TlLaRb₂Br₆ (P422) by ML-HSE06 -> predicted E_gap 4.72 eV